Approximate values from a learned model for possibly hypothetical materials (not simulated directly):

compound  functional  Φ$_{Bn}$ [eV]
Nb(110) on Li2SiO3(100) (lithium metasilicate structure)  ML-r2SCAN+rVV10 with HSE06 band edges  2.08
α-silicon nitride-structured Si$_3$N$_4$(10$\bar{1}$0)/Fe(110) interface  ML-r2SCAN+rVV10 with HSE06 band edges  3.71
Cu(001) on Mg-ended KMgF3(001) (cubic perovskite structure)  ML-r2SCAN+rVV10 with HSE06 band edges  4.51
MgF$_2$(101)/Cu(111) interface  ML-r2SCAN+rVV10 with HSE06 band edges  3.37
LiYF$_4$(101)/Ir(111) interface  ML-r2SCAN+rVV10 with HSE06 band edges  5.00
Bi$_2$O$_3$($\bar{1}$01)/Ba(110) interface  ML-r2SCAN+rVV10 with HSE06 band edges  0.68
ThO$_2$(111)/Sb(0001) interface  ML-r2SCAN+rVV10 with HSE06 band edges  3.39
zinc blende-structured SiC(110)/Pd(111) interface  ML-r2SCAN+rVV10 with HSE06 band edges  0.89
Rh(001) on Cu2O(111) (cuprite structure)  ML-r2SCAN+rVV10 with HSE06 band edges  1.13
NaF(110)/Y(0001) interface  ML-r2SCAN+rVV10 with HSE06 band edges  1.38
ThO$_2$(110)/Co(0001) interface  ML-r2SCAN+rVV10 with HSE06 band edges  2.95
NaTaO$_3$(001)/Co(0001) interface  ML-r2SCAN+rVV10 with HSE06 band edges  0.28
Pt3Sn(111) on LaScO3(100) (orthorhombic perovskite structure)  ML-r2SCAN+rVV10 with HSE06 band edges  3.02
β-gallia-structured Al$_2$O$_3$(100)/Pt$_3$Sn(111) interface  ML-r2SCAN+rVV10 with HSE06 band edges  3.44
Sr-terminated SrSnO$_3$(010)/Ru(0001) interface  ML-r2SCAN+rVV10 with HSE06 band edges  0.42
PbF$_2$(110)/Pt(001) interface  ML-r2SCAN+rVV10 with HSE06 band edges  3.22